Output of a DFT surrogate for real and hypothetical materials:

[ML-DFT-r2SCAN] MgIn2SnAs4 [I-4, #82], (121) facet: surface formation energy = 0.70 J/m2
[ML-r2SCAN+rVV10] Li(110) bonded to fluorite-type CoSi2(110) (remark: this method failed a lab check): work of separation W_sep = 2.52 J/m2
[ML-r2SCAN+rVV10 with HSE06 band edges] Zn3Ga2Ag6Sn3S15 [I-4, #82], Ag_{Zn} defect (remark: further charges may be stable): transition level ε(−/0) measured from the VBM = 0.40 eV
[ML-r2SCAN+rVV10] Sc6Sn6Ge2Te11 [Cmmm, #65]: unscreened plasma frequency = 2.92 eV
[ML-r2SCAN+rVV10 with HSE06 band edges] orthorhombic ZnGeN2(100)/hexagonal MoTe2(0001) heterojunction: VBO (film relative to the substrate) = -1.26 eV
[ML-DFT-HSE06] C15H14TePt [Cc, #9]: predicted band gap Eg = 3.01 eV
[ML-DFT-r2SCAN] Zn4Bi2As3Cl5 [Pmm2], (010) surface: ionisation energy = 5.93 eV
[ML-r2SCAN+rVV10 with HSE06 band edges] 1L WSSe (Se side down) supported on IrTe2 (remark: this method failed a lab check): Schottky barrier height for electrons = 1.45 eV